ML-r2SCAN predicts that BaHfMn2Sn intermetallic (space group Imm2) has a ratio of absorption cross-section to particle volume for a small sphere suspended in water at wavelengths of 700 to 1350 nm of 5.34 μm²/μm³.
ML-r²SCAN+rVV10 gives the Ba(110)–rutile-type SnO2(100) interface (remark: this method failed a lab check) a W_adh (upper limit 2 × metal surface energy) of 0.89 J m⁻².
ML-r2SCAN gives the strontium copper gold phosphide SrCuAuP (space group P4/nmm) a bulk resistivity times mean free path along the axis where the product is largest of 119 ×10⁻¹⁶ Ω m².
ML-r²SCAN+rVV10 predicts that NpHSeI (space group R3m) has a volume magnetization μ0M of 0.352 T.
ML-r²SCAN+rVV10 shifted to the HSE06 gap predicts that La4O5S (space group Immm) has a direct absorption coefficient at 589 nm of 0.0 per μm.
ML-r2SCAN gives Sm7Mn3Co7Si7Ir4 (space group P4/nmm) an imaginary part of the dielectric constant due to interband transitions at 0.75 eV of 32.1.
ML-r2SCAN predicts that Ti5Nb5Ca6 intermetallic (space group Amm2) has a product of bulk resistivity and mean free path (ρ0λ) along the optimal axis of 23.9 ×10⁻¹⁶ Ω m².
ML-HSE06 predicts that the lanthanum erbium bismuth oxide La7ErBi8O24 (space group Cc) has a n_max − n_min of 0.053.
ML-r²SCAN+rVV10 predicts that the palladium lanthanum antimonide Pd3LaSb8 (space group R-3) has a lightness in the CIE L*a*b* color space of 81.2.
ML-r2SCAN gives Y5Mg16Cu5 intermetallic (space group Cmcm) a ratio of absorption cross-section to particle volume for a small sphere suspended in water at wavelengths of 700 to 1350 nm of 3.63 μm²/μm³.
ML-r²SCAN+rVV10 predicts that Pd3Si2S6 (space group R-3m) (for T = 300 K) has a % of heat-carrying phonon scattering from 4ph processes of 10.0.
ML-r²SCAN+rVV10 gives BaPtSb (space group Pnma) a DOS at EF of 0.573 per eV per atom.
ML-r2SCAN predicts that Pr3Y9Sc2BeS22 (space group P-1) (remark: 4f levels left out) has an estimated V(∂Eg^dir/∂V) of 2.05 eV.
ML-r2SCAN predicts that VMn2Ag3 intermetallic (space group P4mm) has an imaginary part of the dielectric constant due to interband transitions at 1.25 eV of 28.3.
ML-r2SCAN gives Ba3Cu2Ga4 intermetallic (space group C2/m) an elastic constant C66 of 18.2 GPa.
ML-r2SCAN gives TiRh6Sn intermetallic (space group P4/mmm) an elastic constant C66 of 130.9 GPa.